Surrogate-model predictions

crystal  symmetry  case  functional  remark  result
crystalline InGaZnO4, with Ga and Zn ordered in rows  -  La at a site normally held by In next to the Mn_i defect  estimated HSE06  -  neutral binding energy 0.16 eV
α-quartz SiO2  -  Cu_i-K_i pair  ML-predicted HSE06  shallow levels aren't counted  E(+3/+2) − E_VBM 0.94 eV
silicon  -  Mg_Si-Ni_i complex  ML-estimated HSE06  -  energy gain upon Mg_Si(-1) + Ni_i(0) → Mg_Si–Ni_i(-1) 0.87 eV
BeO  -  interstitially diffusing Au, q = +1, wurtzite  ML-estimated HSE06  -  long-range migration barrier 0.72 eV
monoclinic HfO2  -  Zr_Hf substitutional defect next to the Mn_Hf substitutional defect  ML-estimated HSE06  -  binding energy in the neutral charge state 0.01 eV
Ge-I  -  Te at a Ge site paired with a Mn interstitial  ML-estimated HSE06  -  pair binding energy for a Fermi level at the valence band's top -0.6 eV
monoclinic Ga$_2$O$_3$  -  Mg-for-Ga substitution adjacent to a vanadium interstitial  ML-estimated HSE06 hybrid DFT  shallow levels aren't counted  transition level above valence band (+1/0) 3.62 eV
bixbyite In2O3  -  N_i-Na_i complex  surrogate HSE06  -  binding energy with pair and constituents neutral 1.21 eV
α-quartz GeO2  P3121  Te_O-Cr_i pair  ML-estimated HSE06  shallow levels aren't counted  +3/+2 level relative to the VBM 0.56 eV
rutile SnO2  -  Cl in place of one O atom paired with a Cu interstitial  ML-HSE06  -  defect-pair binding energy for Cl_O(+1) + Cu_i(+1) → Cl_O–Cu_i(+2) -0.13 eV
wurtzite GaN  -  nearest-neighbour configuration of Mo on the Ga sublattice and the Ca-on-Ga substitution  ML-estimated HSE06  -  binding energy (positive if they attract) (Fermi level at the valence band's top) 1.02 eV
α-Al2O3  -  complex of the C-on-O substitution and Sb on the Al sublattice at nearest-neighbour separation  surrogate HSE06  shallow levels aren't counted  +5/+4 ionization level above the VBM 1 eV
rutile (TiO2)  -  C at a Ti site next to Mg at a Ti site  surrogate HSE06  -  binding energy (positive if they attract) (C_Ti(+1) + Mg_Ti(0) → C_Ti–Mg_Ti(+1)) 0.86 eV
bulk 2H-MoS2  -  complex of Al on the Mo sublattice and Cl at a site normally held by S at nearest-neighbour separation  surrogate HSE06  -  charge-neutral pair binding energy 1.91 eV
zinc-blende SiGe  F-43m  Na on Si's site next to interstitial Na, an ordered alloy  surrogate HSE06  -  charge-conserving binding energy for Na_Si(-1) + Na_i(+1) → Na_Si–Na_i(0) 0.85 eV
fluorite-type NiSi2  -  vacancy-assisted Sn on Ni sites (with V_Ni)  ML-r2SCAN  -  energy barrier for diffusion (excluding formation) 3.53 eV